- MnVO2 [C2/m]: ML-r2SCAN+U (remark: without LO-TO splitting) highest-frequency Γ mode without LO–TO splitting 517 1/cm
- tetragonal NaBa4Y2B8O18Cl3 [P4_2nm]: ML-DFT (r2SCAN) (remark: without LO-TO splitting) highest-frequency Γ mode without LO–TO splitting 1441 1/cm
- rhombohedral RaPb(BO3)2 [R-3]: ML-r2SCANh (remark: without LO-TO splitting) highest-frequency Γ mode without LO–TO splitting 1241 1/cm
- orthorhombic Ba2LaInSe5 [Cmc2_1]: ML-r2SCAN+rVV10 (remark: without LO-TO splitting) highest-frequency Γ mode without LO–TO splitting 240 1/cm